Surrogate-model predictions for real and hypothetical materials:

We ran ML-r²SCAN+rVV10 with HSE06 band edges on TbVO4(100) contacted by V2AlC(0001) (remark: this method failed a lab check; 4f levels left out) and found that its p-type Schottky barrier height is 3.98 eV.

We ran ML-r²SCAN+rVV10 with HSE06 band edges on PbSe(100) contacted by AuSn4(010), lattice match 2 (remark: this method failed a lab check) and found that its p-type Schottky barrier height is 0.43 eV.

When hexagonal CdS(10-10) contacted by Ti(0001) is calculated with ML-r²SCAN+rVV10 with HSE06 band edges (remark: this method failed a lab check), the p-type Schottky barrier height is 2.19 eV.

When Ba2HfS4(001) contacted by TiSi(210) is calculated with ML-r²SCAN+rVV10 with HSE06 band edges (remark: this method failed a lab check), the p-type Schottky barrier height is 2.13 eV.

When I4/mcm Ta5Si3(110) on Fm-3m GeTe(110) is calculated with ML-r²SCAN+rVV10 with HSE06 band edges (remark: this method failed a lab check), the p-type Schottky barrier height is -0.10 eV.

We ran ML-r²SCAN+rVV10 with HSE06 band edges on GeF2(101) contacted by Ni2Si(001) (remark: this method failed a lab check) and found that its p-type Schottky barrier height is 2.58 eV.

We ran ML-r²SCAN+rVV10 with HSE06 band edges on Sr2TiO4(001) contacted by Zr(10-11), lattice match 2 (remark: this method failed a lab check) and found that its p-type Schottky barrier height is 3.63 eV.

When CaO(100) contacted by HoRh(110) is calculated with ML-r²SCAN+rVV10 with HSE06 band edges (remark: this method failed a lab check; 4f levels left out), the p-type Schottky barrier height is 3.88 eV.

When CaB2O4(101) contacted by LaPt2(100) is calculated with ML-r²SCAN+rVV10 with HSE06 band edges (remark: this method failed a lab check), the p-type Schottky barrier height is 5.19 eV.

We ran ML-r²SCAN+rVV10 with HSE06 band edges on P4/mmm MnPt(101) on Fdd2 Sr3P4(110) (remark: this method failed a lab check) and found that its p-type Schottky barrier height is 0.86 eV.

When P63/mmc Tm(0001) on F-43m ZnSe(110) is calculated with ML-r²SCAN+rVV10 with HSE06 band edges (remark: this method failed a lab check; 4f levels left out), the p-type Schottky barrier height is 1.93 eV.

We ran ML-r²SCAN+rVV10 with HSE06 band edges on Pnma NiSi(001) on Fm-3m Li3Sb(111) (remark: this method failed a lab check) and found that its p-type Schottky barrier height is 0.40 eV.

When BaMg2Sb2(10-11) contacted by RuO2(101) is calculated with ML-r²SCAN+rVV10 with HSE06 band edges (remark: this method failed a lab check), the p-type Schottky barrier height is 0.17 eV.

When I4/mmm WSi2(001) on P63/mmc MoTe2(0001) is calculated with ML-r²SCAN+rVV10 with HSE06 band edges (remark: this method failed a lab check), the p-type Schottky barrier height is 0.74 eV.

When AlNbO4(001) contacted by hexagonal C(0001) is calculated with ML-r²SCAN+rVV10 with HSE06 band edges (remark: this method failed a lab check), the p-type Schottky barrier height is 3.93 eV.

When RbO(011) contacted by Cr(100), lattice match 2 is calculated with ML-r²SCAN+rVV10 with HSE06 band edges (remark: this method failed a lab check), the p-type Schottky barrier height is 0.89 eV.

When SrHfO3(010) contacted by Fe3Al(100) is calculated with ML-r²SCAN+rVV10 with HSE06 band edges (remark: this method failed a lab check), the p-type Schottky barrier height is 3.70 eV.

When P4/mmm NbIr(101) on R3m MoS2(0001) is calculated with ML-r²SCAN+rVV10 with HSE06 band edges (remark: this method failed a lab check), the p-type Schottky barrier height is 0.84 eV.

We ran ML-r²SCAN+rVV10 with HSE06 band edges on rhombohedral GeTe(11-20) contacted by β-W(110) (remark: this method failed a lab check) and found that its p-type Schottky barrier height is 0.09 eV.

When MgBr2(0001) contacted by MnAl(001) is calculated with ML-r²SCAN+rVV10 with HSE06 band edges (remark: this method failed a lab check), the p-type Schottky barrier height is 4.59 eV.

When P63/mmc Nd(0001) on Cc Ga2Se3(010) is calculated with ML-r²SCAN+rVV10 with HSE06 band edges (remark: this method failed a lab check; 4f levels left out), the p-type Schottky barrier height is 1.39 eV.

When Hg2GeSe4(001) contacted by ScB2(11-20) is calculated with ML-r²SCAN+rVV10 with HSE06 band edges (remark: this method failed a lab check), the p-type Schottky barrier height is 1.01 eV.

When P4/mmm NbIr(101) on I-42d SiO2(100) is calculated with ML-r²SCAN+rVV10 with HSE06 band edges (remark: this method failed a lab check), the p-type Schottky barrier height is 4.81 eV.

We ran ML-r²SCAN+rVV10 with HSE06 band edges on GeSe(100) contacted by NiGe(101) (remark: this method failed a lab check) and found that its p-type Schottky barrier height is 0.68 eV.

We ran ML-r²SCAN+rVV10 with HSE06 band edges on GaPO4(10-12) contacted by LiGa(110), lattice match 3 (remark: this method failed a lab check) and found that its p-type Schottky barrier height is 5.17 eV.

We ran ML-r²SCAN+rVV10 with HSE06 band edges on P4/mmm CoPt(100) on Fm-3m CdO(100) (remark: this method failed a lab check) and found that its p-type Schottky barrier height is 1.92 eV.

We ran ML-r²SCAN+rVV10 with HSE06 band edges on R-3m Sb(0001) on P-4m2 AlGaAs2(100) [zincblende (110)] (remark: this method failed a lab check) and found that its p-type Schottky barrier height is 0.72 eV.

We ran ML-r²SCAN+rVV10 with HSE06 band edges on LaP(100) contacted by YbHg(110) (remark: this method failed a lab check) and found that its p-type Schottky barrier height is 0.55 eV.

We ran ML-r²SCAN+rVV10 with HSE06 band edges on NaScO2(0001) contacted by ThP(100) (remark: this method failed a lab check) and found that its p-type Schottky barrier height is 1.61 eV.

We ran ML-r²SCAN+rVV10 with HSE06 band edges on P63/mmc NbSe2(0001) on P63/mmc YSF(0001) (remark: this method failed a lab check) and found that its p-type Schottky barrier height is 1.14 eV.

When PdSe2(001) contacted by RhSi(100) is calculated with ML-r²SCAN+rVV10 with HSE06 band edges (remark: this method failed a lab check), the p-type Schottky barrier height is 0.36 eV.

When trigonal GeO2(10-11) contacted by TaP(103) is calculated with ML-r²SCAN+rVV10 with HSE06 band edges (remark: this method failed a lab check), the p-type Schottky barrier height is 4.41 eV.